| crystal | space group | functional | onset of direct absorption at 10 per μm [eV] |
|---|---|---|---|
| KHf2Br6 | C2/m | ML-r²SCAN+U+rVV10 shifted to the HSE06 gap | 1.18 |
| Ag2AuK2O4 | Cmc21, #36 | ML-r²SCAN shifted to the HSE06 gap | 1.62 |
| F6MgMn | Pc, #7 | ML-r²SCAN+U shifted to the HSE06 gap | 5.53 |
| MnSe5Zn4 | Cm, #8 | ML-r²SCAN+rVV10 shifted to the HSE06 gap | 3.62 |
| Cd2MgO3 | P-3m1, #164 | ML-r²SCAN shifted to the HSE06 gap | 3.64 |
| Ba4In6O13 | Iba2, #45 | ML-r²SCAN shifted to the HSE06 gap | 3.87 |
| Rb4Y2Mg3Ga4Te12 | P-1 | ML-r²SCAN+rVV10 shifted to the HSE06 gap | 2.70 |
| C14H17N3O4 | P-1, #2 | ML-r²SCAN+rVV10 shifted to the HSE06 gap | 3.57 |
| FeO4PbRb | Imma, #74 | ML-r²SCAN+U shifted to the HSE06 gap | 3.57 |
| O6SbSr2Y | Fm-3m, #225 | ML-r²SCAN shifted to the HSE06 gap | 6.68 |
| AgF6SrZn | C2/c, #15 | ML-r²SCAN shifted to the HSE06 gap | 3.45 |
| Fr6K2HfV3Cl15F6 | P-1 | ML-r²SCAN shifted to the HSE06 gap | 5.55 |
| Tb3CuGeSe7 | P63 | ML-r²SCAN shifted to the HSE06 gap | 2.93 |
| AsClCu | R-3m, #166 | ML-r²SCAN+rVV10 shifted to the HSE06 gap | 1.71 |
| Rb2U3Te4O18 | P-1 | ML-r²SCAN shifted to the HSE06 gap | 4.49 |
| KNdPdO3 | C2/m | ML-r²SCAN shifted to the HSE06 gap | 3.73 |
| CuO6PtTe | C2/c, #15 | ML-r²SCAN shifted to the HSE06 gap | 2.89 |
| C12H13NS3 | P21, #4 | ML-r²SCAN+rVV10 shifted to the HSE06 gap | 3.49 |
| BiMoO4 | P-1 | ML-r²SCAN shifted to the HSE06 gap | 2.48 |
| C13H10INO3S | P-1, #2 | ML-r²SCAN+rVV10 shifted to the HSE06 gap | 4.37 |
| Ga6Rb4Se10Te | P2, #3 | ML-r²SCAN+rVV10 shifted to the HSE06 gap | 3.50 |
| BaBrCl2Cs | C2/m, #12 | ML-r²SCAN+rVV10 shifted to the HSE06 gap | 6.68 |
| AuF5Ra | P-1, #2 | ML-r²SCAN shifted to the HSE06 gap | 6.01 |
| Ag6Ga3Li3Rb10S14 | P1, #1 | ML-r²SCAN shifted to the HSE06 gap+SOC | 3.84 |
| As6BaO24Ti4 | R-3, #148 | ML-r²SCAN shifted to the HSE06 gap | 5.10 |
| O4PdRb2Si | Pc, #7 | ML-r²SCAN+U shifted to the HSE06 gap | 4.42 |
| C12H32O22Yb2 | P-1, #2 | ML-r²SCAN shifted to the HSE06 gap | 6.64 |
| AlRbS2 | Cm, #8 | ML-r²SCAN+rVV10 shifted to the HSE06 gap | 5.55 |
| zinc metaphosphate | Pbcn, #60 | ML-r²SCAN shifted to the HSE06 gap | 8.31 |
| BiNbO13Sb2Sr3W | P21/c, #14 | ML-r²SCAN shifted to the HSE06 gap | 3.67 |
| CaCuS3Sb | P21/m, #11 | ML-r²SCAN+rVV10 shifted to the HSE06 gap | 2.87 |
| AcIrO6Sc | P312, #149 | ML-r²SCAN shifted to the HSE06 gap | 2.25 |